Approximate values from a learned model for possibly hypothetical materials:

compound & symmetry & case & theory & surface energy [J/m2] \\
\hline
K$_2$BaUCrF$_{12}$ & #129 & (001) slab & ML-r2SCAN+U+rVV10 & 0.38 \\
NaMg2InTe4 & I-4 & (100) surface & ML-r2SCAN+rVV10 & 0.50 \\
CdIn4As4Se & I-4 & (100) surface & ML-r2SCAN+rVV10 & 0.70 \\
ZrTa$_2$Pd$_9$ & #139 & (001) slab & ML-r2SCAN meta-GGA & 1.93 \\
Hf$_{18}$Mn$_5$Al$_{10}$Ga$_6$ & #189 & (10$\bar{1}$0) slab & ML-r2SCAN meta-GGA & 1.90 \\
InGe2As & I-42d & (105) surface & ML-r2SCAN meta-GGA & 0.69 \\
Ca5Ge3As6PdC2 & P-3m1 & (10-12) surface & ML-r2SCAN meta-GGA & 0.71 \\
Hf$_3$Pt$_4$Si$_4$ & #137 & (001) slab & ML-r2SCAN meta-GGA & 1.88 \\
Zr$_{19}$Si$_{20}$ & #63 & (132) slab & ML-r2SCAN meta-GGA & 1.75 \\
Ba2Au3 & Cmcm & (001) surface & ML-r2SCAN meta-GGA & 0.52 \\
KCaInCl$_6$ & #163 & (10$\bar{1}$0) slab & ML-r2SCAN+rVV10 & 0.26 \\
La2S & C2/m & (100) surface & ML-r2SCAN meta-GGA & 0.73 \\
Ra$_2$UB$_2$MoS$_{10}$ & #147 & (10$\bar{1}$0) slab & ML-r2SCAN meta-GGA & 0.29 \\
LaZr$_2$Sb & #131 & (111) slab & ML-r2SCAN meta-GGA & 1.10 \\
ZrNb6Sn6 & P6/mmm & (0001) surface & ML-r2SCAN meta-GGA & 1.48 \\
ScInCuNiAu$_4$ & #186 & (11$\bar{2}$2) slab & ML-r2SCAN meta-GGA & 1.13 \\
CsTi$_3$Bi$_5$ & #191 & (11$\bar{2}$2) slab & ML-r2SCAN meta-GGA & 0.30 \\
NbZn$_3$V$_3$ & #166 & (0001) slab & ML-r2SCAN meta-GGA & 1.96 \\
OCH$_4$Br & #61 & (100) slab & ML-r2SCAN meta-GGA & 0.11 \\
Li$_2$NaNbS$_4$ & #186 & (21$\bar{3}$0) slab & ML-r2SCAN meta-GGA & 0.26 \\
magnesium silicon nitride (MgSiN$_2$) & #155 & (01$\bar{1}$2) slab & ML-r2SCAN meta-GGA & 1.69 \\
Ti$_9$In$_2$Ga & #123 & (103) slab & ML-r2SCAN meta-GGA & 1.91 \\
Mo$_2$Al$_5$N$_5$ & #63 & (111) slab & ML-DFT (PBEsol) & 2.14 \\
La$_2$RuOsP$_2$O$_2$ & #115 & (101) slab & ML-r2SCAN meta-GGA & 1.38 \\